compound & functional & remark & estimated Tauc optical gap [eV] \\
\hline
a-Ge$_{30}$Pb$_{29}$Se$_{19}$Te$_{22}$ & ML-r2SCAN with HSE06's shift & a learned potential made the glass; this method failed a lab check & 0.63 \\
amorphous Mg56Si44 oxynitride with 48% N & ML-r2SCAN with HSE06's shift & a learned potential made the glass; this method failed a lab check & 4.39 \\
amorphous Fe51Ta42Ti7 oxide & ML-r2SCAN with HSE06's shift & a learned potential made the glass; this method failed a lab check & 4.20 \\
a-Se$_{39}$Sn$_{16}$Te$_{45}$ & ML-r2SCAN with HSE06's shift & a learned potential made the glass; this method failed a lab check & 0.70 \\
a-B$_{0.41}$Y$_{0.33}$Si$_{0.26}$O$_{1.63}$ & ML-r2SCAN with HSE06's shift & a learned potential made the glass; this method failed a lab check & 6.59 \\
a-Hf$_{0.61}$La$_{0.39}$O$_x$N$_y$ (N/(N+O) = 0.44) & ML-r2SCAN with HSE06's shift & a learned potential made the glass; this method failed a lab check & 3.25 \\
amorphous Ge75In16Zr5Zn4 oxide & ML-r2SCAN with HSE06's shift & a learned potential made the glass; this method failed a lab check & 3.96 \\
amorphous Al59Hf36W5 oxide & ML-r2SCAN with HSE06's shift & a learned potential made the glass; this method failed a lab check & 4.59 \\
amorphous Zr71Al16Co13 oxynitride with 26% N & ML-r2SCAN with HSE06's shift & a learned potential made the glass; this method failed a lab check & 3.49 \\
a-Se$_{74}$Si$_{20}$Te$_6$ & ML-r2SCAN with HSE06's shift & a learned potential made the glass; this method failed a lab check & 1.59 \\
a-Ti$_{0.66}$Si$_{0.3}$Nb$_{0.04}$O$_{2.02}$ & ML-r2SCAN with HSE06's shift & a learned potential made the glass; this method failed a lab check & 4.26 \\
a-Si$_{0.34}$Zr$_{0.27}$Hf$_{0.25}$Mg$_{0.14}$O$_{1.86}$ & ML-r2SCAN with HSE06's shift & a learned potential made the glass; this method failed a lab check & 5.60 \\